A fitted model's guesses for real and hypothetical materials

V2HfCu2 (space group Cmcm, No. 63) / ML-r2SCAN meta-GGA / reflectance (λ = 633 nm): 55.5 %
Rb3BiP2O8 (space group P-3m1) / ML-r2SCAN meta-GGA / r²SCAN energy gap without spin-orbit interaction: 4.13 eV
Sr4Y3O (space group P-6m2, No. 187) / ML-r2SCAN meta-GGA / modulus of elasticity: 36.7 GPa
KGdZnSe3 (space group Cmcm) / ML-r2SCAN with spin–orbit coupling / conduction-band spin splitting Δc: 0.0 meV
Gd5Y3O12 (space group P1, No. 1), at T = 300 K / ML-r2SCAN meta-GGA / phonon frequency below which 90% of the heat is carried: 95 1/cm
La6MnAl2ZnS14 (space group P21/c) / ML-r2SCAN meta-GGA / predicted band gap volume deformation potential: 1.74 eV
MgCoZn12 (space group C2/m) / ML-r2SCAN meta-GGA / electron spin polarisation at εF: -6 %
Ca2TaSbI6 (space group P21/c) / ML-r2SCAN+U shifted to the HSE06 gap / predicted blueshift of the absorption onset from the bandgap: 0.090 eV
Zn14CuTlS16 (space group Cm, No. 8) / ML-HSE06 hybrid DFT / normal-incidence reflectance below the band gap: 0.167
MgTaIrZn (space group F-43m), at 300 K / ML-r2SCAN meta-GGA / heat capacity at constant volume (Cv): 2.53 MJ/(m³ K)
V2AcGdO8 (space group Cc, No. 9) / ML-r2SCAN shifted to the HSE06 gap / real part of the complex refractive index at 589 nm: 2.09
CrAu2PtO6 (space group P1, No. 1) / ML-r2SCAN meta-GGA / Curie-Weiss temperature θCW: 107 K
FrCs3Si4F20 (space group Cmce) / ML-r2SCAN meta-GGA / elastic stiffness constant C12: 15 GPa
MgPt2Y4 (space group R-3m, No. 166) / ML-r2SCAN meta-GGA / volume-normalized absorption cross section of a small nanosphere in water (400–700 nm): 25.7 μm²/μm³
CoCaAgF6 (space group C2/c, No. 15) / ML-r2SCAN+U / predicted band gap volume deformation potential: 3.13 eV
CoYbSi (space group Pnma, No. 62) / ML-r2SCAN meta-GGA / cohesive energy: 4.34 eV/atom
ScLiO2 (space group I41/amd, No. 141) / ML-r2SCAN meta-GGA / electron eff. mass (ab plane): 0.63 m0
Li2PtCoO4 (space group I-42m) / ML-r2SCAN+U shifted to the HSE06 gap / nc(589 nm): 2.38
C3H6F3O3BiSe2 (space group P-1, No. 2) / ML-r2SCAN meta-GGA / r²SCAN energy gap without spin-orbit interaction: 3.47 eV
Ba10RuAl3 (space group P63/mmc) / ML-r2SCAN meta-GGA / real part of the relative permittivity at 633 nm: -1.8
amorphous ZrO2–La2O3–TiO2 (62.2 mol% ZrO2, 22 mol% La2O3, 15.9 mol% TiO2) / ML-r2SCAN+rVV10 (remark: a learned potential made the glass) / average distance between bonded atoms: 2.258 angstrom
C2Rb8B2F6LiNO (space group Cmcm, No. 63) / ML-r2SCAN and r2SCAN+rVV10 / birefringence: 0.046
CuGeS3 (space group P21/m, No. 11) / ML-r2SCAN+rVV10 / largest phonon band gap: 41 1/cm
AlBiSr2O5 (space group Ima2, No. 46) / ML-r2SCAN meta-GGA / high-frequency edge of the phonon DOS: 846 1/cm